Estimates for ideal, clean interfaces

- hexagonal Tc (0001)/hexagonal WB2 (0001): ML-estimated r²SCAN+rVV10 work of interfacial separation 5.6 J/m²
- cubic HfN (100)/monoclinic Pt5Se4 (001): ML-estimated r²SCAN+rVV10 work of interfacial separation 2.2 J/m²
- tetragonal ThOTe (001)/orthorhombic BaZnOS (001): ML-estimated r²SCAN+rVV10 work of interfacial separation 0.37 J/m²
- Tl(0001) on SrO(001) (rock salt structure): ML-estimated r²SCAN+rVV10 (remark: this method failed a lab check: a work of adhesion's change between two substrates) work of separation (WoS) 0.56 J/m²
- trigonal SiTe2 (0001)/orthorhombic Ca3SiO (100): ML-estimated r²SCAN+rVV10 (remark: this method failed a lab check: work of separation) work of interfacial separation 1.27 J/m²
- TiO2 (100) [P42/mnm]/layered antiperovskite Na4OI2 (001): ML-estimated r²SCAN+rVV10 work of interfacial separation 0.4 J/m²
- antifluorite Ir2P (100)/α-Al (110): ML-estimated r²SCAN+rVV10 work of interfacial separation 5.68 J/m²
- hexagonal AuSn (0001)/cubic Nb3Ge (100): ML-estimated r²SCAN+rVV10 work of interfacial separation 3.36 J/m²
- tetragonal Sn (101)/hexagonal NiSb (0001): ML-estimated r²SCAN+rVV10 work of interfacial separation 2.72 J/m²
- cubic HoTl (110)/monoclinic Pd7Se2 (001): ML-estimated r²SCAN+rVV10 work of interfacial separation 3.16 J/m²
- orthorhombic CrB (010)/CsCl-type PrCd (110): ML-estimated r²SCAN+rVV10 work of interfacial separation 3.2 J/m²
- orthorhombic ZrGe2 (021)/cubic CsAu (110): ML-estimated r²SCAN+rVV10 (remark: this method failed a lab check: work of separation) work of interfacial separation 0.92 J/m²